LaSe on top of Si(001) by ML-r2SCAN -> interface energy 0.87 J/m²
Eu on In2AsP(001) by ML-r2SCAN -> interface energy -3.51 J/m²
LaRh2 on AlGaN2(10-10) by ML-r2SCAN -> interface energy 1.00 J/m²
NiAs2 on Ge(001) by ML-r2SCAN -> interface energy 0.92 J/m²
TaSi2 on ZnO(10-10) by ML-r2SCAN -> interface energy 1.26 J/m²
K on top of AlGaN2(000-1) by ML-r2SCAN -> interface energy 1.85 J/m²
TiSi2 on top of H-terminated diamond(001) by ML-r2SCAN -> interface energy 1.85 J/m²
ZrNi2Si2 on diamond(111) by ML-r2SCAN -> interface energy 3.24 J/m²